Surrogate-model predictions

compound, symmetry, system, theory, remark, result
monoclinic HfO2, P21/c, one Ta atom in place of a host Hf atom with the P-on-O substitution as its nearest neighbour, ML-HSE06, shallow levels aren't counted, ε(+4/+2) above the valence band maximum 2.1 eV
SiC, P63mc, "gold migration by the vacancy mechanism, 4H, on Si's site, paired with a vacancy of Si, charge -1", ML-predicted r2SCAN, -, energy barrier for diffusion (excluding formation) 4.32 eV
α-quartz SiO2, -, I on interstitial sites in charge state -1, estimated r2SCAN, -, rate-limiting migration barrier 0.35 eV
θ-Al2O3, -, nearest-neighbour configuration of a single O interstitial and the C-on-O substitution, estimated HSE06, shallow levels aren't counted, transition level above valence band (0/-2) 4.73 eV